Estimates for ideal, clean interfaces

Within ML-predicted r2SCAN+rVV10, tetragonal Nb5Se4(100) on orthorhombic Ba2ZnSb2(010) (remark: this method failed a lab check: work of separation) is found to have a work of separation of 0.3 J/m².
Fm-3m CrN(100) on P4/nmm PbClF(001) was studied in ML-predicted r2SCAN+rVV10, where its work of separation equals 0.6 J/m².
Fm-3m Co2FeGa(100) on Fm-3m Co2MnSi(110) was studied in ML-predicted r2SCAN+rVV10, where its work of separation equals 4.4 J/m².
cubic Nb3Pt(110) on orthorhombic LiB3O5(100) was studied in ML-predicted r2SCAN+rVV10 (remark: this method failed a lab check: work of separation), where its work of separation equals 1.6 J/m².
Within ML-predicted r2SCAN+rVV10, Cmcm BaPd(010) on Imma Ca3GeO(121) (remark: this method failed a lab check: work of separation) is found to have a work of separation of 0.7 J/m².
Within ML-predicted r2SCAN+rVV10, tetragonal MoO2(100) on tetragonal Ba2ZnN2(101) (remark: this method failed a lab check: work of separation) is found to have a work of separation of 1 J/m².
fcc Cu(110) on orthorhombic In4Se3(010) was studied in ML-predicted r2SCAN+rVV10 (remark: this method failed a lab check: work of separation), where its work of separation equals 1.1 J/m².
Im-3m Cs(100) on P-31c Ti3O(0001) was studied in ML-predicted r2SCAN+rVV10, where its work of separation equals 0.8 J/m².
Within ML-predicted r2SCAN+rVV10, Fm-3m Au(111) on C2/m In2Ge2O7(010) (remark: this method failed a lab check: work of separation) is found to have a work of separation of 1 J/m².
Fm-3m Pt(111) on Pm-3n Nb3Ge(100) was studied in ML-predicted r2SCAN+rVV10, where its work of separation equals 5.3 J/m².
Within ML-predicted r2SCAN+rVV10, cuprite Cu2O(110) on tetragonal Cu2CdSiTe4(110) is found to have a work of separation of 1.2 J/m².
Within ML-predicted r2SCAN+rVV10, cubic Sc3InN(100) on orthorhombic PtGe2(110) is found to have a work of separation of 2.6 J/m².
NaCl-type HoS(100) on cubic YIr2(111) was studied in ML-predicted r2SCAN+rVV10, where its work of separation equals 2.2 J/m².
AlB2-type ThNi2(10-10) on antifluorite Rh2P(111) was studied in ML-predicted r2SCAN+rVV10, where its work of separation equals 3.4 J/m².
Sb(0001) on MgF2(101) (rutile structure) was studied in ML-predicted r2SCAN+rVV10 (remark: this method failed a lab check: a work of adhesion's change between two substrates), where its work of separation equals 0.2 J/m².
Within ML-predicted r2SCAN+rVV10, Fm-3m Cu(111) on Fm-3m TbN(100) (remark: this method failed a lab check: work of separation) is found to have a work of separation of 1.6 J/m².